Estimates from a network trained on simulations for materials that may not exist (not simulated directly)

We ran ML-r²SCAN with HSE06's shift on amorphous Nb69Ta19Al12 oxide (remark: a learned potential made the glass; this method failed a lab check) and found that its predicted E_Tauc is 4.25 eV.
When Fe_Sr in double perovskite Sr2DyNbO6 is calculated with ML-HSE06 (remark: further charges may be stable; 4f levels left out), the charge-state transition level (1+/0) referenced to the VBM is 2.51 eV.
We ran ML-r²SCAN+rVV10 with HSE06 band edges on the tantalum diarsenide (100)/cubic gallium nitride (110) interface (remark: this method failed a lab check) and found that its n-type Schottky barrier is 0.79 eV.
When Cl_O in Sr2AcBi3O8 in R3m, No. 160 is calculated with ML-HSE06 (remark: further charges may be stable), the charge-state transition level (1+/0) referenced to the VBM is 2.42 eV.